Estimated by a model fitted to DFT

* Pm-3m NbIr3(110) on Pnma CaTiO3(010): surrogate r2SCAN+rVV10 (remark: this method failed a lab check: work of separation) work of separation 2.25 J/m²
* hexagonal TaB2(10-11)/α-SeO2(100): surrogate r2SCAN+rVV10 (remark: this method failed a lab check: work of separation) work of separation 0.84 J/m²
* Im-3m Fe(110) on P-421m BaSe3(100): surrogate r2SCAN+rVV10 (remark: this method failed a lab check: work of separation) work of separation 2.34 J/m²
* Fm-3m Li3Sb(110) on I4/mmm Sr3Ti2O7(001): surrogate r2SCAN+rVV10 work of separation 0.89 J/m²